Output of a DFT surrogate for real and hypothetical materials (not first-principles results):

Cr₄Mn₃Ir (space group Pmmm)
functional: ML-DFT (r2SCAN)
lowest unscreened intraband plasma energy over electric-field directions: 3.19 eV

Ca₂IrO₃Ga₄ (space group P4̄m2)
functional: ML-DFT (r2SCAN)
lowest unscreened intraband plasma energy over electric-field directions: 1.28 eV